Estimates, from a fitted model

# ML-estimated static relative permittivity; ML-estimated Debye temperature [K]
Li2 O2 Zn1 (space group C2/m, no. 12): 10 577
N3 Na1 Pb2 (space group Cmc21, no. 36): 17 237
Hg4 O7 Te1: 13 198
H4 K1 Lu1 O9 P2: 6.5 364
Lu0.04Yb0.96CrO3 (space group Pnma, no. 62): 20 505
Sr4CeB3O10: 10 415
LaGaSeO6: 13 447
Ba0.21Sr0.79TiO3 (space group Pm-3m): 460 513
Cu2ZnTi2O7: 25 490
iron monocarbide (FeC): 28 653
Cd2 In4 O12 Ru1 Zn2: 15 389
Ce2Cl6O19: 6.4 239
MgTa1.8Nb0.2O6: 30 522
O9 Sr4 Ta2: 15 371
La1 Nb1 S4: 21 282
Ca3 Li2 O13 Te4: 10 317